These calculated values have been blurred a little, so none is exact

{"compound": "Ir", "space_group": "Fm-3m", "system": "vacancy-mediated silver diffusion, fcc, on Ir's site, paired with a vacancy of Ir", "method": "approximate r2SCAN", "long-range migration barrier (in all three dimensions) [eV]": 3.13}
{"compound": "diamond cubic Si", "space_group": "Fd-3m", "system": "Al replacing a Si atom paired with an As atom occupying a Si site", "method": "approximate HSE06", "binding energy with the Fermi level at the valence band's top [eV]": 1.01}